This document contains no calculations or measurements, only machine-learned estimates of what each named method would give. Some random noise has been added.

In estimated HSE06, the defect-pair binding energy (all species neutral, positive for attraction) associated with a complex of an interstitial N atom and the Zn interstitial at nearest-neighbour separation in SiGe is 2.1 eV.
The estimated r2SCAN number for the work of adhesion (energy per area to part the interface into relaxed surfaces, leaving the impurity where the energy is lower) of Ag(111) bonded to rhombohedral MoB2-type MoB2(01-12) with F impurities at 5.8e14 cm⁻² in between (remark: not checked against measurements) is 0.5 J/m².
System: Cr occupying one Si site paired with the Mg-on-Ge substitution at nearest-neighbour distance in SiGe; functional: estimated HSE06; pair binding strength (energy by which the neutral pair lies below its separate neutral constituents): about 1.3 eV.
We report the estimated HSE06 binding energy (separated minus paired, all defects neutral) for the nearest-neighbour configuration of Nb at a site normally held by Si and Zn at an interstitial site in HfSiO4 (I41/amd) as -0.1 eV.
